BaCrPtIn2 in P4/nmm
functional: ML-r²SCAN
bare plasma frequency ω_pl: 3.17 eV

Pd6Fe7 in R-3m
functional: ML-r²SCAN
bare plasma frequency ω_pl: 4.27 eV

scandium magnesium telluride Sc5Mg2Te in I4/mcm
functional: ML-r²SCAN
bare plasma frequency ω_pl: 1.91 eV

Ba-Cu-Al compound Ba4Cu3Al in Pmm2
functional: ML-r²SCAN
bare plasma frequency ω_pl: 2.51 eV

Er-Ga compound ErGa3 in Pm-3m
functional: ML-r²SCAN
bare plasma frequency ω_pl: 7.36 eV

Sc-Rh-In-Au compound ScRhInAu4 in P4/mmm
functional: ML-r²SCAN
bare plasma frequency ω_pl: 4.77 eV

Ca5Mg5Ta2Ag4Rh2 in P4mm
functional: ML-r²SCAN
bare plasma frequency ω_pl: 3.30 eV

Y8As5Si in I-4
functional: ML-r²SCAN
bare plasma frequency ω_pl: 1.86 eV

Ta-Mo compound TaMo4 in P21/c
functional: ML-r²SCAN
bare plasma frequency ω_pl: 6.95 eV

Ni-Pt-Cd compound NiPt2Cd in P4/mmm
functional: ML-r²SCAN
bare plasma frequency ω_pl: 5.91 eV

Ta-Sn compound TaSn3 in Pm-3m
functional: ML-r²SCAN
bare plasma frequency ω_pl: 6.28 eV

Ca-Ni-Pd compound Ca4Ni2Pd in P-43m
functional: ML-r²SCAN
bare plasma frequency ω_pl: 2.39 eV